Machine-learning estimates, not calculations

With estimated r²SCAN+rVV10, we obtain for a film of Ce(111) on antifluorite-structured Na2O(111) (remark: this method failed a lab check: a work of adhesion's change between two substrates) an ideal work of separation (W_sep) of 0.98 J/m^2.

Calculations on a cubic ScPd3(100)/tetragonal SnO(001) stack with estimated r²SCAN+rVV10 (remark: this method failed a lab check: work of separation) yield a separation work of 2.07 J/m^2.

With estimated r²SCAN+rVV10, we obtain for a trigonal PtSe2(0001)/monoclinic MoO2(010) stack a separation work of 0.31 J/m^2.

With estimated r²SCAN+rVV10, we obtain for a cubic CoAl(111)/cubic NiAl(111) stack a separation work of 6.07 J/m^2.